crystal & space group & theory & lowest bulk plasmon energy [eV] \\
\hline
Sc$_5$NiAg$_2$ & No. 55 & ML-r²SCAN & 12 \\
Zr2Sc2Al & I4/mmm & ML-r²SCAN & 15 \\